Machine-learning estimates, not calculations

Compound & Symmetry & Case & Method & Result \\
\hline
monoclinic ZrO2 & - & S_O substitutional defect directly beside Al on the Zr sublattice & surrogate HSE06 & binding energy for all-neutral constituents 2.12 eV \\
3C-SiC & F-43m & P_Si-V_Si pair & estimated HSE06 & binding energy for E_F pinned at the valence band's top -0.03 eV \\